Surrogate-model predictions

With ML-estimated r²SCAN+rVV10, we obtain for NbTe4(100) on a cubic TaN(100) substrate a work per unit area to separate the interface into two free surfaces of 0.98 J m⁻².